Surrogate-model predictions

We ran ML-estimated r2SCAN+rVV10 on copper(II) sulfide (0001) (P6₃/mmc) with a Sb₂Te (0001) (P3̄m1) overlayer and found that its interfacial work of separation is 0.75 J/m².